Machine-learning estimates for possibly hypothetical materials (not first-principles results).

According to ML-r2SCAN with HSE06 band edges, the Gd<sub>Ga</sub> defect in GaCuSeS (space group I2<sub>1</sub>2<sub>1</sub>2<sub>1</sub>, no. 24) (remark: further charges may be stable; 4f levels left out) has a (+/0) level relative to the valence band maximum of 0.0 eV.
According to ML-r2SCAN with hybrid band edges, a Si<sub>0.1</sub>Ti<sub>0.9</sub>O<sub>2</sub>/GaAs stack (remark: a learned potential made the glass; this method failed a lab check) has an E<sub>c</sub>(insulator) - E<sub>c</sub>(semiconductor) of 0.7 eV.
At the ML-r²SCAN level, AgCa<sub>2</sub>Si<sub>3</sub> (space group Fmmm, no. 69) shows an ω<sub>p</sub> of 1.9 eV.
At the ML-HSE level, Fr2TlCuF6 (space group Fm-3m) shows an estimated band-gap energy of 1.4 eV.
At the ML-r²SCAN level, HfNF (space group P21/c) shows a total (electronic + ionic) dielectric constant of 19.
At the ML-r2SCAN+rVV10 level, Im-3m K(110) on Fm-3m PbF2(111) (remark: this method failed a lab check) shows a W<sub>sep</sub> of 0.6 J m-2.
According to ML-r2SCAN+rVV10, Sm3AlO6 (space group Cmc21, #36) has a K<sub>0</sub> of 150 GPa.
At the ML-HSE06 + spin-orbit coupling level, the junction between Al<sub>0.9375</sub>In<sub>0.0625</sub>N and Ga<sub>0.6875</sub>Al<sub>0.3125</sub>N, coherently strained to (0001)-oriented GaN (remark: this method failed a lab check) shows an E<sub>v</sub>(first layer) - E<sub>v</sub>(second layer) of -0.3 eV.